Estimates for ideal, clean interfaces

formula, method, remark, work of separation per unit area [J/m^2]
MoB2 (01-12) on an Ir (100) substrate, ML-estimated r2SCAN+rVV10, -, 5.03
Fm-3m K2Te(110) on Pnnm RuSb2(110), ML-estimated r2SCAN+rVV10, -, 0.47
P-3m1 Pr2O3(0001) on P42/mnm ZnF2(110), ML-estimated r2SCAN+rVV10, -, 1.44
Cu (111) on a LaP (100) substrate, ML-estimated r2SCAN+rVV10, this method failed a lab check: work of separation, 1.79